formula, method, remark, effective work function [eV]
"crystalline VZrN2/a-HfO2, with 7 O/nm² at the interface", ML-r2SCAN meta-GGA, a learned potential made the glass; this method failed a lab check, 4.7
W3Bi/a-Al2O3, ML-r2SCAN meta-GGA, a learned potential made the glass; this method failed a lab check, 4.3
LaSi/a-ZrO2, ML-r2SCAN meta-GGA, a learned potential made the glass; this method failed a lab check, 3.6
CdRh/a-ZrO2, ML-r2SCAN meta-GGA, a learned potential made the glass; this method failed a lab check, 4.0
Ti3Pd on amorphous HfO2, ML-r2SCAN meta-GGA, a learned potential made the glass; this method failed a lab check, 3.6
Pt3Mg/a-ZrO2, ML-r2SCAN meta-GGA, a learned potential made the glass; this method failed a lab check, 4.6
Cd3Ir/a-ZrO2, ML-r2SCAN meta-GGA, a learned potential made the glass; this method failed a lab check, 3.9
"largely disordered NiY/a-HfO2, with 2 O/nm² at the interface", ML-r2SCAN meta-GGA, a learned potential made the glass; this method failed a lab check, 3.4